{"compound": "GaO2", "space_group": "P21/c", "system": "(001) surface", "method": "ML-r2SCAN+rVV10", "VBM depth below vacuum [eV]": 7.1}
{"compound": "cubic BaSrNI (1 1 0) surface", "space_group": "Pm-3n, no. 223", "method": "ML-r2SCAN+rVV10", "VBM depth below vacuum [eV]": 2.5}
{"compound": "Ba2Pd3O8", "space_group": "C2/m", "system": "(20-1) surface", "method": "ML-DFT (r2SCAN)", "VBM depth below vacuum [eV]": 3.7}
{"compound": "CaS", "space_group": "Pm-3m", "system": "(100) surface", "method": "ML-r2SCAN+rVV10", "VBM depth below vacuum [eV]": 5.7}
{"compound": "monoclinic Gd2YB3O9 (2 2 -1) surface", "space_group": "C2/c, no. 15", "method": "ML-DFT (r2SCAN)", "VBM depth below vacuum [eV]": 6.4}
{"compound": "monoclinic Ca7Gd2O10 (1 1 -2) surface", "space_group": "C2/m, no. 12", "method": "ML-DFT (r2SCAN)", "VBM depth below vacuum [eV]": 4.2}
{"compound": "Y3InO6", "space_group": "Cmc21", "system": "(130) surface", "method": "ML-DFT (r2SCAN)", "VBM depth below vacuum [eV]": 5.3}
{"compound": "monoclinic Na2BiSbSe4 (1 0 0) surface", "space_group": "C2, no. 5", "method": "ML-DFT (r2SCAN)", "VBM depth below vacuum [eV]": 5.1}
{"compound": "orthorhombic MnFeSe2 (0 1 1) surface", "space_group": "Pmma, no. 51", "method": "ML-r2SCAN+rVV10", "VBM depth below vacuum [eV]": 5.1}
{"compound": "tetragonal LiSrNaSiS4 (1 0 0) surface", "space_group": "I-4, no. 82", "method": "ML-DFT (r2SCAN)", "VBM depth below vacuum [eV]": 6.4}
{"compound": "orthorhombic Rb3AlAs2 (0 1 0) surface", "space_group": "Ibam, no. 72", "method": "ML-r2SCAN+rVV10", "VBM depth below vacuum [eV]": 1.7}
{"compound": "trigonal Zn2Si5Ge14O40 (01-13) surface", "space_group": "P-3m1, no. 164", "method": "ML-DFT (r2SCAN)", "VBM depth below vacuum [eV]": 7.5}
{"compound": "cubic Li3Al2Ag3N4 (1 1 1) surface", "space_group": "Ia-3, no. 206", "method": "ML-DFT (r2SCAN)", "VBM depth below vacuum [eV]": 3.8}
{"compound": "monoclinic Sr2In2O5 (1 1 0) surface", "space_group": "C2/m, no. 12", "method": "ML-DFT (r2SCAN)", "VBM depth below vacuum [eV]": 4.7}
{"compound": "monoclinic V2W2O11 (0 0 1) surface", "space_group": "P21/m, no. 11", "method": "ML-r2SCAN+U", "VBM depth below vacuum [eV]": 8.7}
{"compound": "trigonal Be2ZnN2 (11-22) surface", "space_group": "P3m1, no. 156", "method": "ML-DFT (r2SCAN)", "VBM depth below vacuum [eV]": 4.3}